Output of a DFT surrogate (not simulated directly).

At the ML-HSE06+SOC level, the Si0.6875Ge0.21875Sn0.09375/silicon interface, coherently strained to (001)-oriented Si0.25Ge0.75 (remark: this method failed a lab check) shows a hole barrier from the first layer into the second of 0.2 eV.

According to ML-HSE06+SOC, GaAs0.4375P0.5625/Al0.75Ga0.25As on GaAs(001) (remark: this method failed a lab check) has a hole barrier from the first layer into the second of 0.3 eV.

According to ML-HSE06+SOC, the InGaAs (68.75% In)/In0.4375Ga0.5625As0.4375P0.5625 interface, coherently strained to (001)-oriented In0.25Ga0.75As (remark: this method failed a lab check) has a hole barrier from the first layer into the second of 0.4 eV.

At the ML-HSE06+SOC level, InAs/In0.3125Al0.6875As on AlSb(001) (remark: this method failed a lab check) shows a hole barrier from the first layer into the second of 0.1 eV.

According to ML-HSE06+SOC, In0.4375Ga0.5625As/In0.0625Al0.8125Ga0.125As on In0.375Al0.625Sb(001) (remark: this method failed a lab check) has a hole barrier from the first layer into the second of 0.3 eV.

At the ML-HSE06+SOC level, the In0.0625Al0.9375As0.4375P0.5625/AlAsSb (18.75% Sb) interface, coherently strained to (110)-oriented AlAs0.6875Sb0.3125 (remark: this method failed a lab check) shows a hole barrier from the first layer into the second of -0.3 eV.

According to ML-HSE06+SOC, the gallium antimonide/In0.0625Al0.3125Ga0.625As0.125Sb0.875 interface, coherently strained to (001)-oriented GaSb (remark: this method failed a lab check) has a hole barrier from the first layer into the second of 0.2 eV.

At the ML-HSE06+SOC level, the ZnCdS (43.75% Zn)/InAlP (93.75% In) interface, coherently strained to (110)-oriented Ge (remark: this method failed a lab check) shows a hole barrier from the first layer into the second of -1.2 eV.

According to ML-HSE06+SOC, ZnTe/Zn0.5Mg0.5Te on ZnSe0.3125Te0.6875(110) (remark: this method failed a lab check) has a hole barrier from the first layer into the second of 0.3 eV.

At the ML-HSE06+SOC level, the germanium/ZnS0.0625Se0.375Te0.5625 interface, coherently strained to (001)-oriented Si0.125Ge0.875 (remark: this method failed a lab check) shows a hole barrier from the first layer into the second of 0.7 eV.

According to ML-HSE06+SOC, the AlAsSb (68.75% Sb)/Al0.625Ga0.375As0.5Sb0.5 interface, coherently strained to (001)-oriented InP (remark: this method failed a lab check) has a hole barrier from the first layer into the second of 0.1 eV.

According to ML-HSE06+SOC, the In0.625Ga0.375As0.5625P0.4375/Al0.3125Ga0.6875As0.5Sb0.5 interface, coherently strained to (001)-oriented InP (remark: this method failed a lab check) has a hole barrier from the first layer into the second of -0.4 eV.

At the ML-HSE06+SOC level, the gallium arsenide/ZnSSe (87.5% Se) interface, coherently strained to (001)-oriented In0.0625Al0.9375As (remark: this method failed a lab check) shows a hole barrier from the first layer into the second of 0.9 eV.

According to ML-HSE06+SOC, In0.625Ga0.375As/AlAs0.625Sb0.375 on GaSb(001) (remark: this method failed a lab check) has a hole barrier from the first layer into the second of 0.1 eV.

According to ML-HSE06+SOC, the Hg0.5625Zn0.4375S0.9375Te0.0625/AlAsSb (12.5% Sb) interface, coherently strained to (110)-oriented Ge0.9375Sn0.0625 (remark: this method failed a lab check) has a hole barrier from the first layer into the second of -0.6 eV.

According to ML-HSE06+SOC, In0.8125Al0.125Ga0.0625As/InAs on GaSb(001) (remark: this method failed a lab check) has a hole barrier from the first layer into the second of 0.0 eV.

At the ML-HSE06+SOC level, the SiGe (21.875% Ge)/SiGe (68.75% Ge) interface, coherently strained to (001)-oriented GaAs (remark: this method failed a lab check) shows a hole barrier from the first layer into the second of -0.2 eV.

At the ML-HSE06+SOC level, AlAs0.5Sb0.5/In0.9375Al0.0625As0.5P0.5 on In0.25Ga0.75As(001) (remark: this method failed a lab check) shows a hole barrier from the first layer into the second of 0.2 eV.

According to ML-HSE06+SOC, the In0.0625Al0.9375As0.375P0.625/indium phosphide interface, coherently strained to (110)-oriented Ge (remark: this method failed a lab check) has a hole barrier from the first layer into the second of -0.5 eV.

At the ML-HSE06+SOC level, the In0.3125Ga0.6875P0.5625Sb0.4375/In0.4375Al0.4375Ga0.125As0.3125P0.6875 interface, coherently strained to (001)-oriented GaAs (remark: this method failed a lab check) shows a hole barrier from the first layer into the second of 1.0 eV.

According to ML-HSE06+SOC, the In0.5Al0.1875Ga0.3125P/AlGaAs (12.5% Al) interface, coherently strained to (110)-oriented Ge (remark: this method failed a lab check) has a hole barrier from the first layer into the second of -0.5 eV.

According to ML-HSE06+SOC, the InGaP (31.25% In)/ZnMgSe (75% Zn) interface, coherently strained to (001)-oriented GaAs (remark: this method failed a lab check) has a hole barrier from the first layer into the second of 0.7 eV.

According to ML-HSE06+SOC, the In0.5625Al0.25Ga0.1875As/GaAsP (12.5% P) interface, coherently strained to (001)-oriented AlAs0.6875Sb0.3125 (remark: this method failed a lab check) has a hole barrier from the first layer into the second of -0.2 eV.

According to ML-HSE06+SOC, the silicon/In0.0625Al0.9375As0.3125P0.6875 interface, coherently strained to (001)-oriented GaAs0.5625P0.4375 (remark: this method failed a lab check) has a hole barrier from the first layer into the second of 0.6 eV.

According to ML-HSE06+SOC, AlSb/Al0.25Ga0.75Sb on InP(001) (remark: this method failed a lab check) has a hole barrier from the first layer into the second of -0.3 eV.

According to ML-HSE06+SOC, the InAsSb (6.25% Sb)/In0.3125Al0.4375Ga0.25As interface, coherently strained to (110)-oriented GaAs (remark: this method failed a lab check) has a hole barrier from the first layer into the second of 0.6 eV.

At the ML-HSE06+SOC level, the AlGaAs (56.25% Al)/InAlSb (18.75% In) interface, coherently strained to (001)-oriented In0.425Ga0.575As (remark: this method failed a lab check) shows a hole barrier from the first layer into the second of -0.8 eV.

At the ML-HSE06+SOC level, the Al0.125Ga0.875As0.375Sb0.625/Al0.8125Ga0.1875As0.25P0.75 interface, coherently strained to (001)-oriented GaSb (remark: this method failed a lab check) shows a hole barrier from the first layer into the second of 0.7 eV.

At the ML-HSE06+SOC level, the aluminum antimonide/In0.625Al0.1875Ga0.1875As0.5Sb0.5 interface, coherently strained to (001)-oriented In0.25Ga0.75Sb (remark: this method failed a lab check) shows a hole barrier from the first layer into the second of -0.1 eV.

At the ML-HSE06+SOC level, MgTe/In0.875Al0.125Sb on In0.75Al0.25Sb(001) (remark: this method failed a lab check) shows a hole barrier from the first layer into the second of -1.5 eV.

At the ML-HSE06+SOC level, the AlAsP (43.75% P)/SiGe (68.75% Ge) interface, coherently strained to (001)-oriented InP (remark: this method failed a lab check) shows a hole barrier from the first layer into the second of -1.0 eV.

At the ML-HSE06+SOC level, the InAlAs (37.5% In)/HgCdSe (50% Hg) interface, coherently strained to (001)-oriented ZnTe (remark: this method failed a lab check) shows a hole barrier from the first layer into the second of 0.3 eV.